These calculated values have been blurred a little, so none is exact.

The approximate r²SCAN+rVV10 with HSE06 band edges data give the VBO (InSe − MgO) for the rhombohedral InSe(0001)/MgO(100) heterojunction as 0.69 eV.
In the approximate r²SCAN+rVV10 with HSE06 band edges description of the ScPtSb(110)/SnO2(110) heterojunction, the VBO (ScPtSb − SnO2) is about 3.55 eV.
According to approximate r²SCAN+rVV10 with HSE06 band edges, the VBO (CaGeN2 − BaO) for the CaGeN2(001)/BaO(100) heterojunction equals 0.5 eV.
If you need the VBO (FeP2 − GeSb2Te4) for Pnnm FeP2(010) on R-3m GeSb2Te4(0001), approximate r²SCAN+rVV10 with HSE06 band edges gives -0.40 eV.
For the rhombohedral CuAlO2(01-12)/Al4C3(0001) heterojunction, approximate r²SCAN+rVV10 with HSE06 band edges gives the VBO (CuAlO2 − Al4C3) as about -2.14 eV.
Checked the approximate r²SCAN+rVV10 with HSE06 band edges VBO (MoS2 − BiNbO4) for the rhombohedral MoS2(0001)/BiNbO4(010) heterojunction and got about -0.75 eV.
